Predictions of a model fitted to DFT for real and hypothetical materials (not first-principles results)

[ML-r2SCAN+rVV10] Ba2Sr2BiSbTe [I212121]: hole mass = 0.6 m_e
[ML-r2SCAN+rVV10] C8H18N10S2 [P-1]: hole mass = 7 m_e
[ML-r2SCAN+rVV10] Rb4CdI6 [R-3c]: hole mass = 4 m_e
[ML-r²SCAN] La5Si3N9 [Cmce]: hole mass = 1.5 m_e